In2Sr5P6 (space group #55); ML-r2SCAN+rVV10; average electron effective mass 0.37 mₑ
Fr2Ca3Mg3Sn3P16 (space group P-1); ML-r2SCAN+rVV10; average electron effective mass 0.65 mₑ
Y2Tl2Te3Se (space group #156); ML-r2SCAN+rVV10; average electron effective mass 0.68 mₑ
PuAg2Na2S4 (space group #12); ML-DFT-r2SCAN; average electron effective mass 9.4 mₑ